# ML estimates for known or invented materials (not first-principles results)

When monoclinic Ba$_3$BeTl$_3$As$_3$S$_{13}$ (space group P2$_1$/m, monoclinic) is calculated with ML-HSE06 hybrid DFT, the predicted E$_g$ is 2.63 eV.